Estimates, from a fitted model

# ML-estimated incompressibility [gigapascals]; ML-estimated Debye temperature Θ_D [kelvin]; ML-estimated melting temperature T_m [K]; ML-estimated highest phonon frequency [cm-1]; ML-estimated formation enthalpy [eV/atom]
Mn₃CaO₇ | 97, 492, 1600, 730, -2.2
V₄Ni₄Cs₂O₁₅ | 51, 366, 1500, 950, -2.1
Ba3CoW2S10 | 43.5, 225, 1400, 480, -1.4
In₂Mg₂CaN₄ | 113, 464, 1600, 660, -0.64
Zn₅RbS₃ | 44.4, 265, 1100, 320, -0.74
CrGaSi₄O₁₀ | 95, 511, 1600, 1200, -2.8
V₃Y₃Sm₂O₁₅ | 119, 425, 2000, 890, -3.3
GaCu₇ | 134, 344, 1200, 250, -0.07
ZnGe2N2 (Pn-3m) | 98, 428, 1200, 710, -0.11
ordered Ge₀.₅Sn₀.₅O₂ | 223, 614, 1700, 850, -2.0
Ti₈AlO₅ | 189, 578, 2100, 560, -2.1
Zr₀.₁₅Nb₀.₈₅C₀.₉₆₄ | 283, 767, 3500, 660, -0.77
Bi₂Be₂Lu | 62, 222, 1300, 460, -0.22
BaHfO₁₂Sc₄Te | 163, 506, 2100, 790, -3.3
BiFeS₃ (P4mm) | 42.4, 218, 1100, 360, -0.43
GdO₂ | 160, 402, 2400, 740, -3.3
Ni6P2S11 | 56, 317, 1200, 570, -0.48
PrSCl | 66, 280, 1600, 290, -2.6
Ni₃.₀₄Al₀.₄₄Si₀.₄₄Ta₀.₀₈ (Pm-3m) | 199, 483, 1600, 360, -0.43
InZr₂N | 157, 403, 2200, 500, -1.2
W₂Al₂C | 206, 368, 2100, 700, -0.18
BaSb₂S₆ (P-31m) | 28.7, 200, 1000, 370, -0.69
Mg₀.₉₆₂Al₀.₀₉₇Fe₀.₀₀₁Si₀.₉₄O₂.₉₈₉ | 156, 815, 1800, 1000, -3.2
Ti₆AlSiSn₄ | 116, 403, 1700, 400, -0.54
VBRu₃ | 294, 464, 1900, 530, -0.28
H₃KNi (Pm-3m) | 54, 437, 860, 1200, -0.20
AlSb₀.₃₂As₀.₆₈ | 69, 354, 1600, 370, -0.48
YbBaC₄N₇ | 59, 342, 1300, 2200, -0.59
W₂CeO₆ | 144, 377, 1900, 790, -2.7
Zn₁.₈₆Mg₀.₀₆Ti₁.₀₄O₄ | 163, 520, 1600, 740, -2.5
RhClO | 41.0, 261, 1100, 600, -0.9
Ag₆ZrSb₂O₁₀ | 104, 277, 1200, 720, -1.3